Estimates, from a fitted model

For each compound: ML-estimated rigidity modulus [GPa]; ML-estimated bulk modulus [gigapascals]
C$_{4}$IrO$_{4}$, 9.6, 15.8
CsSbSiS$_{4}$, 10.2, 16.5
Ti$_{3}$Si$_{0.3}$Ge$_{0.7}$C$_{2}$ (P6$_{3}$/mmc, #194), 133, 178
In$_{6}$O, 16.4, 40.1
Nb$_{0.9}$N$_{0.1}$C$_{0.99}$, 211, 313
Ho$_{2}$VMo$_{8}$, 64, 187
KTP-type KSnPO$_{5}$, 46.1, 77
SeS2, 7.3, 10.8
CaGe$_{2}$Rh$_{2}$, 59, 105
Na3GaF6, 25.7, 47.9
Pt$_{0.96}$Pd$_{0.04}$, 64, 287
Nd$_{3}$Se, 25.9, 50
Si0.94Ga0.06O1.972H0.016, 44.0, 65
Ce$_{2}$SeBr$_{2}$, 15.4, 30.8
Si$_{2}$As$_{2}$O, 23.8, 37.5
BaWSe$_{4}$, 9.8, 25.8
Sr2GdZn2Ni4Ge6, 45.4, 87
Ce0.4Nb0.6C0.969, 113, 186
AgBi$_{3}$S$_{3}$I$_{3}$Cl, 12.4, 27.6
SrFe(SiO3)2, 54, 108
FeNiB, 106, 220
CoTaO4, 99, 199
NiGa2, 43.9, 117
La$_{2}$CoIr$_{0.4}$Sc$_{0.6}$O$_{6}$, 58, 154
SrPd0.1S0.9, 31.5, 53
GdNi7S, 67, 155
Ca$_{2.76}$Sr$_{0.24}$Al$_{2}$Si$_{3}$O$_{12}$, 106, 166
Dy(AsF$_{6}$)F$_{2}$, 16.1, 26.7
Na$_{3}$AgGaBr$_{7}$, 6.2, 15.6
Si$_{3}$Sn$_{2}$F$_{16}$, 15.0, 24.7
Ti$_{2}$InBiPd$_{2}$, 43.1, 112
silver monohydride, 19.0, 55